Estimates, from a fitted model

# ML-estimated band gap [eV]; ML-estimated static dielectric constant; ML-estimated bulk modulus [GPa]
Li0.85Zn0.15F, 9.20 8.6 65
Nd4Ge3S11.64Cr0.36, 1.91 14.9 59
Ga2Na2SiS6 [Fdd2], 3.67 8.1 28.6
In2Te0.04Se2.96, 1.69 13.8 31.3
AuSnKO3, 2.50 9.3 50
Ca0.8LiZn1.2O2, 3.90 14.2 93
Cd3Li2Ge2S8, 3.09 8.9 40.8
Ta2CaP2O11, 4.23 19.3 94
Bi3KSe5, 0.48 72 32.9
Fe0.02Ni0.98O, 3.73 12.5 191
InAg1.75Sb5.75Te8.8Se2.2, 0.46 96 35.2
Mo0.95W0.05S2, 1.90 12.3 54
Ca2NCl0.97Br0.03, 3.07 11.9 66
CuScGeS4, 1.60 14.8 65
AgGaSe0.16Te1.84, 1.27 11.3 42.2
zinc monoiodide (ZnI), 3.38 7.4 19.5